ML-DFT (r2SCAN) gives the neutral V_{C} defect in Mn₃SrC in I4/mcm (C-rich limit) an E_form of 1.46 eV.
an ML model of a dielectric-dependent hybrid + spin-orbit coupling predicts that the Sr₀.₅Pb₀.₅Ti₀.₂₅Ge₀.₇₅O₃/PbTiO₃ heterojunction on CaHf₀.₅Sn₀.₅O₃(001) (remark: this method failed a lab check) has a valence band offset Ev(first layer) − Ev(second layer) of -0.42 eV.
ML-r2SCAN+rVV10 predicts that the La₂O₃ homobilayer (remark: this method failed a lab check) has a work of adhesion of 0.384 J/m².
ML-r2SCAN+rVV10 with HSE06 band edges predicts that the tetragonal WO₃(001)/tetragonal PtO₂(101) heterojunction, lattice match 2 has a valence band offset Ev(film) − Ev(substrate) of -1.12 eV.
ML-r2SCAN+rVV10 predicts that cubic HfB₁₂(110) grown on rhombohedral NaTmS₂(0001) (remark: this method failed a lab check) has an interfacial work of separation of 0.77 J/m².
ML-DFT (r2SCAN) predicts that Y₃CS in Cmcm has a predicted energy gap of 0.00 eV.
ML-r2SCAN+rVV10 gives MoP₂S₆ in R3 (remark: without LO-TO splitting) an ω_max(Γ) of 601 cm⁻¹.
ML-r2SCAN+rVV10 with HSE06 band edges gives an Ir(001) coating on corundum-structured Ga₂O₃(01−12) a φBn of 1.60 eV.